Estimates, from a fitted model

SiAu5 has an ML-estimated Poisson's ratio σ of 0.41 at room temperature.